# Approximate values from a learned model for materials that may not exist

InZnPt2 (P4/mmm) / ML-r2SCAN / R at λ = 550 nm: 48.5 %
RuTaNaK2O6 (R-3c) / ML-r²SCAN shifted to the HSE06 gap / n⊥c (λ = 589 nm): 2.20
S22H28La2O4 (P-1) / ML-r²SCAN+rVV10 / electron DOS mass mde: 7.0 m_0
C6HCl4NO2 (P-1) / ML-r²SCAN+rVV10 / effective hole mass for density of states calculations: 6.7 m_0
Li2Pd6O13 (C2/m) / ML-r2SCAN / inverse volume compressibility: 69 GPa
HfZrRh2Sn2 (R3m) / ML-r2SCAN / maximum thin-film energy harvesting figure of merit: 0.55 GPa
Ta4GeB (P4/mcc) / ML-r2SCAN / volume-normalized absorption cross section of a small nanosphere in water (400–700 nm): 11.3 μm²/μm³
ScBr2 (Pmn2_1) / ML-r²SCAN+rVV10 shifted to the HSE06 gap / refractive-index anisotropy at 589 nm: 0.95
Cr3RhGe4 (P2/m) / ML-r2SCAN / spin polarization ratio at the Fermi level: 5 %
SrCCr2O8 (C2) / ML-r²SCAN+U / electron DOS mass mde: 11.4 m_0
Zr7Zn2Ga7Fe3Ir3 (F-43m) / ML-r2SCAN / Fermi-level density of states: 0.461 per eV per atom
Pt10NiZn4V6 (Cm) / ML-r2SCAN / Fermi-level density of states: 0.535 per eV per atom
Ag2CdSnTe3S (Cm), Ag vacancy / ML-r²SCAN with HSE06 band edges (remark: further charges may be stable) / Ec − ε(0/−): 0.66 eV
MgTaNbO6 (P-421m) / ML-r2SCAN / valence-band Fröhlich constant: 3.9
BiSrSe2F (P-4m2) / ML-r²SCAN+rVV10 / effective hole mass for density of states calculations: 1.51 m_0
C12H12CuI2N2 (P-1) / ML-r2SCAN / r2SCAN gap without SOC: 1.40 eV
Cu2In3Zn2PrCa4 (Pmmn) / ML-r2SCAN / volume-normalized absorption cross section of a small nanosphere in water (400–700 nm): 22.0 μm²/μm³
Gd2VO8P (I-4m2) / ML-r²SCAN+U / E: 138 GPa
ZrSO4 (I4_1/amd) / ML-r²SCAN+U shifted to the HSE06 gap / Abbe coefficient: 32.6
LaMg6Ga2 (P4/mmm) / ML-r2SCAN / resistivity × MFP along the best axis: 16.4 ×10⁻¹⁶ Ω m²
orthorhombic La3TaO7(100)/orthorhombic Ba2ZnSb2(010) heterostructure / ML-r²SCAN+rVV10 with HSE06 band edges / ΔEc (La3TaO7 relative to Ba2ZnSb2): 0.85 eV
Co2GeB2Se4O9 (I4/mmm) / ML-r²SCAN shifted to the HSE06 gap / n⊥c (λ = 589 nm): 2.15
NiGe2O5 (P1) / ML-r²SCAN+U / estimated minimum direct band gap: 2.62 eV
Al2CrW (P4mm) / ML-r2SCAN / energy of the lowest plasmon mode: 20.2 eV
HfTe2As (P4/mmm) / ML-r2SCAN / elastic modulus c13: 27 GPa
Cu4SrSi (P-6m2) / ML-r2SCAN / interband ε2 at 1.25 eV: 22.3
Os3Ni2CuAl3Ta12 (P-4m2) / ML-r2SCAN / resistivity × MFP along the best axis: 21.2 ×10⁻¹⁶ Ω m²
TaRb2OF5 (I4mm) / ML-r²SCAN shifted to the HSE06 gap / n(0): 1.508
Ru2Pd10Co3 (C222_1) / ML-r2SCAN / interband ε2 at 5 eV: 5.33
Y2La2LiNaK2Se8 (P2_1/c) / ML-r²SCAN+rVV10 shifted to the HSE06 gap / optical absorption coefficient for vertical transitions at a wavelength of 589 nm: 0.0 per μm
hexagonal ZnO(10-10)/rhombohedral CrGeTe3(0001) heterostructure / ML-r²SCAN+rVV10 with HSE06 band edges / ΔEc (ZnO relative to CrGeTe3): 0.60 eV
SnCaSr2S4 (P2/m) / ML-r²SCAN+rVV10 shifted to the HSE06 gap / estimated absorption edge offset above Eg: 0.375 eV